Predictions of a model fitted to DFT for materials that may not exist (not calculations):

With ML-r²SCAN, we obtain for LaPtIr (space group Pnma) a reflectivity (650 nm) of 56.2 %.